Machine-learning estimates for materials that may not exist

Calculations on ScVO<sub>4</sub>(101) [I4<sub>1</sub>/amd]/ZrO<sub>2</sub>(110) [Fm-3m], fit 2 with ML-r2SCAN+rVV10 with HSE06 band edges yield a valence band discontinuity ΔE<sub>v</sub> (positive if higher in ScVO<sub>4</sub>) of -0.76 eV.